Surrogate-model predictions

## ZrN in Fm-3m, Sn migration by the vacancy mechanism, rock-salt, on N's site, paired with a vacancy of N
ML-estimated r2SCAN results
migration barrier: 4.7 eV

## gallium(III) arsenide (GaAs) in F-43m, Zr interstitial migration, zinc-blende, charge state 0
ML-r2SCAN results
migration barrier: 1.62 eV

## titania (TiO2) in I41/amd, Mn–vacancy pair moving on the Ti sublattice, anatase, charge state -1
surrogate HSE06 results
migration barrier: 2.44 eV

## yttrium aluminum garnet (Y3Al5O12) in Ia-3d, Cr interstitial migration, garnet, charge state 0
estimated r2SCAN results
migration barrier: 0.75 eV

## germanium (Ge) in Fd-3m, Mn interstitial migration, diamond-cubic, charge state 0
ML-predicted r2SCAN results
migration barrier: 0.31 eV

## zinc sulphide (ZnS) in F-43m, Si interstitial migration, zinc-blende, charge state +2
ML-predicted r2SCAN results
migration barrier: 0.91 eV

## boron arsenide (BAs) in F-43m, Sb interstitial migration, zinc-blende, charge state -1
surrogate HSE06 results
migration barrier: 1.68 eV

## gallium antimonide (GaSb) in F-43m, vanadium interstitial migration, zinc-blende, charge state +3
ML-r2SCAN results
migration barrier: 1.13 eV

## aluminum nitride (AlN) in P63mc, Hf interstitial migration, wurtzite, charge state 0
ML-estimated r2SCAN results
migration barrier: 2.01 eV

## ZrO2 in P21/c, vanadium migration by the interstitial mechanism, monoclinic, charge +2
ML-HSE06 results
migration barrier: 2.74 eV

## stannic oxide (SnO2) in P42/mnm, Te interstitial migration, rutile, charge state +2
ML-HSE06 results
migration barrier: 1.05 eV

## silicon carbide (SiC) in F-43m, Ru–vacancy pair moving on the Si sublattice, 3C, charge state 0
surrogate r2SCAN results
migration barrier: 4.86 eV

## SiGe in F-43m, Se interstitial migration, ordered zinc-blende, charge state 0
ML-predicted HSE06 results
migration barrier: 1.55 eV

## In2O3 in Ia-3, Sr migration by the interstitial mechanism, bixbyite, charge +2
estimated HSE06 results
migration barrier: 1.63 eV

## germania (GeO2) in P3121, Mo interstitial migration, α-quartz, charge state +4
ML-estimated HSE06 results
migration barrier: 1.42 eV

## yttrium trifluoride (YF3) in Pnma, B interstitial migration, orthorhombic, charge state +1
estimated r2SCAN results
migration barrier: 0.94 eV